Output of a DFT surrogate:

According to ML-DFT (r2SCAN), SrCa2Cd2As2Se2 (space group R-3m) has a r2SCAN electronic dielectric constant of 7.54.
At the ML-DFT (r2SCAN) level, Rb15La3Y10Sc2S30 (space group R3m) shows a r2SCAN electronic dielectric constant of 4.53.
At the ML-DFT (r2SCAN) level, Al2 Mg1 Te4 (space group Amm2) shows an ion-clamped dielectric constant of 6.34.
According to ML-r2SCAN+U and HSE06, MoO(PO4) (space group Pna21) has an ion-clamped dielectric constant of 3.83.
At the ML-DFT (r2SCAN) level, Cs2CaCdF6 (space group Fm-3m) shows an ion-clamped dielectric constant of 2.35.
At the ML-r2SCAN+U and HSE06 level, Np1 O6 Sc1 Y1 (space group P-31c) shows an ion-clamped dielectric constant of 4.23.
According to ML-hybrid DFT (HSE06), C12H34N2Nd2O26P4 (space group P-1) has an ion-clamped dielectric constant of 2.49.
At the ML-DFT (r2SCAN) level, ordered Al0.5Ga0.5Sb (space group R3m) shows a r2SCAN electronic dielectric constant of 12.7.
According to ML-DFT (r2SCAN), Ag1 Ga1 Si1 Te4 (space group I-4) has a r2SCAN electronic dielectric constant of 9.3.
At the ML-DFT (r2SCAN) level, Ba1 O6 Pb1 Si2 (space group P2_1) shows a r2SCAN electronic dielectric constant of 3.15.
At the ML-r2SCAN and r2SCAN+rVV10 level, Fe3 Si3 Te12 Ti1 (space group Aea2) shows an ion-clamped dielectric constant of 12.8.
According to ML-DFT (r2SCAN), Ba(ClO4)2 (space group Fddd) has a r2SCAN electronic dielectric constant of 2.47.
At the ML-hybrid DFT (HSE06) level, Cu1 O4 Y2 (space group I4/mmm) shows an ion-clamped dielectric constant of 4.54.
According to ML-DFT (r2SCAN), Cu2 Mo1 O4 (space group Fd-3m) has an ion-clamped dielectric constant of 10.8.
At the ML-r2SCANh level, ThGe8Pb7O24 (space group R32) shows an ion-clamped dielectric constant of 4.19.
According to ML-hybrid DFT (HSE06), Ag2 Li1 O4 V1 (space group C222_1) has an ion-clamped dielectric constant of 4.10.